{"formula": "P4/nmm TaMoN(001) on P63/mmc Re(10-11), fit 3", "xc": "ML-r2SCAN+rVV10", "contact potential [eV]": -2.36}
{"formula": "orthorhombic NiRuRh", "sg": "No. 44", "xc": "ML-r2SCAN meta-GGA", "plasmonic quality −ε1/ε2 at 633 nm": 0.76}
{"formula": "monoclinic Sr2AgIn", "sg": "No. 11", "xc": "ML-r2SCAN meta-GGA", "resistivity times mean free path [×10⁻¹⁶ Ω m²]": 32.6}
{"formula": "ScGa3O6", "sg": "R3", "xc": "ML-r2SCAN meta-GGA", "electronic polarisability [Å³ per formula unit]": 12.3}